We used a machine-learned model to estimate what the named method would give for every value below; these are not calculations or measurements. Some random noise has been added.

The ML-HSE06 functional places the cumulative binding energy for the vacancy-centred BiTe3V cluster in Si (Fd-3m) (remark: all defects neutral) at 10.1 eV.
For reference, the ML-HSE06 binding energy (neutral pair relative to its separate neutral parts, positive if bound) for an interstitial H atom directly beside one P atom in place of a host O atom in rutile GeO2 is about 2.2 eV.
At the ML-HSE06 level, the binding energy (neutral pair relative to its separate neutral parts, positive if bound) for N occupying one Si site immediately neighbouring the Cu_i defect in Si (Fd-3m) is 1.37 eV.
Q: What is the ML-HSE06 vacancy-dopant cluster binding energy (amount by which the neutral cluster lies below all its isolated neutral parts) for a dopant-vacancy complex of composition GaSe2V in germanium? A: 5.2 eV.
For CuAu(101) on Co2Si-type Ni2Si(210) with H at 6.4 atoms per nm² between them (remark: not checked against measurements), the work of separation (relaxed separated slabs minus the joined interface, per unit area, with the impurity on its preferred side) expected from ML-r2SCAN is about 1.5 J/m2.
Property: relaxed work of separation; system: the interface between Cd(0001) and V-ended VB2(0001) (aluminium diboride structure) containing a sheet density of 7.4e14 N atoms per cm² (remark: not checked against measurements); ML-r2SCAN value: 0.9 J/m².
For the interface segregation energy of Y5Ge3 (Mn5Si3 type) on Si(001) with an interstitial Cu atom at the interface (remark: an idealized interface), ML-r2SCAN yields -0.89 eV.
For the pair binding energy of the O monovacancy directly beside substitutional Te on the O site in polar orthorhombic HfO2 (remark: all defects neutral), ML-HSE06 yields about 1.9 eV.
With ML-r2SCAN, the segregation energy for the Ta3Sn/Si(111) interface with Te on the Si sublattice (remark: an idealized interface) is -1.56 eV.
Density functional theory with ML-r2SCAN puts the relaxed separation work for an overlayer of CoAl(110) on C54-type TiSi2(111) with a sheet density of 7.8e14 S atoms per cm² at the buried interface (remark: not checked against measurements) at 0.91 J/m².
Within the ML-HSE06 approximation, the pair binding energy (energy of the isolated neutral defects minus that of the neutral pair) for substitutional Pt on the Si site with W at an interstitial site as its nearest neighbour in SiGe (F-43m) takes the value about 1.6 eV.
Question: For the amorphous ScTaO4/SiGe(001) interface with the Ni_i defect (remark: an idealized interface; a learned potential made the glass), what is the segregation energy (minimum dopant energy over interface sites minus its energy within the semiconductor) in ML-r2SCAN? Answer: about -0.04 eV.
Evaluating the pair binding strength (energy by which the neutral pair lies below its separate neutral constituents) for a pair of adjacent defects in bulk hexagonal BN comprising Hf occupying one B site and a single N vacancy with ML-HSE06 gives 3.9 eV.
Within ML-r2SCAN, the segregation energy for a substitutional Se atom at the junction of ZrSi2 (C49) and Si(110) (remark: an idealized interface) comes to -2.2 eV.
